* CaAg2WS4 [Pma2, no. 28]: ML-DFT-r2SCAN shear elastic modulus 11 GPa
* HfNi2Ga on InGaP2(001): ML-DFT-r2SCAN specific interfacial energy 0.3 J m⁻²
* SrRuO3(010) covered by AlP(111)B: ML-r2SCAN+rVV10 (remark: this method failed a lab check) work of separation (WoS) 2.8 J m⁻²
* SnS2 [P-3m1, no. 164], iron substitutional on tin: ML-r2SCAN+rVV10 with HSE06 band edges (remark: further charges may be stable) (0/+1) charge transition level above the VBM 0.5 eV
* Cd5In4Hg5S16 [P1, no. 1]: ML-DFT-r2SCAN optical dielectric constant calculated with r2SCAN 6.4
* PdGaF5 [Immm, no. 71]: ML-DFT-HSE06 estimated Eg 3.4 eV
* K2NiF6 [Fm-3m]: ML-r2SCAN+U (remark: without LO-TO splitting) ω_max(Γ) 649 cm^-1
* a-Si0.82La0.11Hf0.07Ox: ML-r2SCAN+rVV10 (remark: a learned potential made the glass) E_form -3.1 eV per atom
* Ga2Se3(010) covered by TiSi2(010) [Fddd], lattice match 2: ML-r2SCAN+rVV10 with HSE06 band edges (remark: this method failed a lab check) n-type SBH 0.8 eV
* Nb3SIBr6 [P3m1, no. 156]: ML-r2SCAN+rVV10 bulk modulus 30 GPa
* Ni2SnO4 [P4122, no. 91], nickel-on-tin antisite defect, in the growth that favours it most: ML-r2SCAN with HSE06 band edges (remark: further charges may be stable) defect formation energy E^f for a mid-gap Fermi level 1.0 eV
* Ag4FePtO6 [C2, no. 5]: ML-r2SCAN+U (remark: without LO-TO splitting) ω_max(Γ) 590 cm^-1
* Ho2O2Se(0001) covered by Al(100): ML-r2SCAN+rVV10 with HSE06 band edges (remark: this method failed a lab check; 4f levels left out) n-type SBH 0.8 eV
* HfNi on an Al2O3 substrate, with 4.5 O/nm² at the interface: ML-DFT-r2SCAN (remark: a learned potential made the glass) W_sep (unrelaxed) 3.3 J m⁻²
* YOs2SiC [Cmcm, no. 63], (1 1 2) surface: ML-r2SCAN+rVV10 workfunction 4.3 eV
* a-Si0.79Ti0.14B0.07Ox: ML-r2SCAN+rVV10 (remark: a learned potential made the glass) elastic modulus (E) 59 GPa
* Cu(PH3)Br [I213, no. 199]: ML-DFT-r2SCAN estimated Eg 2.9 eV
* K6Sr4TaNbO12 [Fddd, no. 70]: ML-PBE0 ΔHf -2.4 eV per atom
* GaPt5Si12 [C2/m, no. 12]: ML-DFT-r2SCAN shear elastic modulus 39 GPa
* SiC(110) [F-43m]/SiSe2(100): ML-r2SCAN+rVV10 with HSE06 band edges ΔEv (SiC relative to SiSe2) 0.4 eV
* CaAlTiO4F [Amm2, no. 38]: ML-DFT-HSE06 high-frequency dielectric constant 3.5
* a-Si0.36Zn0.26Ta0.19Ge0.19O1.84: ML-r2SCAN+rVV10 (remark: a learned potential made the glass) density (d) 4.5 g/cm3
* Mg2TaMnCo6Ni6 [F222, no. 22], (0 1 3) surface: ML-RPBE DFT (RPBE) adsorption energy for S* -2.3 eV
* CaCdBe2F8 [I-4, no. 82]: ML-DFT-r2SCAN (remark: without LO-TO splitting) ω_max(Γ) 767 cm^-1